- Fe7Ga9Li14O31 (space group I422), migration of the Fe vacancy, ion charge: 2, path: the easiest: ML-r2SCAN+U on a learned potential's paths migration energy barrier 1.81 eV
- Ba2S21Sb6Te2 (space group C2/m), Ba interstitial migration, ion charge: 2, path: the easiest: ML-HSE06 on a learned potential's paths migration energy barrier 1.23 eV
- AlGe2N3 (space group Pnma), migration of the Al vacancy, ion charge: 3, path: the easiest: ML-r2SCAN on a learned potential's paths migration energy barrier 2.18 eV
- PdIr2 (space group P-3m1), Ir migration by the vacancy mechanism, path: the easiest: ML-r2SCAN+rVV10 on a learned potential's paths migration energy barrier 2.20 eV
- LaRu2Si2 (space group I4/mmm), Si migration by the vacancy mechanism, path: the easiest: ML-r2SCAN on a learned potential's paths migration energy barrier 2.62 eV
- C9H4ClErN2O8 (space group P-1), migration of the C vacancy, ion charge: 2, path: the easiest: ML-r2SCAN on a learned potential's paths migration energy barrier 1.16 eV
- Ag3PTe4 (space group Pmn21), Ag interstitial migration, ion charge: 1, path: the easiest: ML-r2SCAN on a learned potential's paths migration energy barrier 0.19 eV
- Mn2P2S7 (space group C2), S migration by the interstitial mechanism, path: the easiest: ML-HSE06 on a learned potential's paths migration energy barrier 0.72 eV
- C12H20N2O6 (space group P-1), migration of the O vacancy, ion charge: -2, path: the easiest: ML-r2SCAN on a learned potential's paths migration energy barrier 1.03 eV
- GeTa (space group P6/mmm), migration of the Ta vacancy, path: the easiest: ML-r2SCAN on a learned potential's paths migration energy barrier 2.61 eV
- O6SrTa2 (space group P-31m), Sr interstitial migration, ion charge: 2, path: the easiest: ML-HSE06 on a learned potential's paths migration energy barrier 1.43 eV
- Er3TlC (space group Pm-3m), C migration by the vacancy mechanism, path: the easiest: ML-r2SCAN on a learned potential's paths migration energy barrier 3.82 eV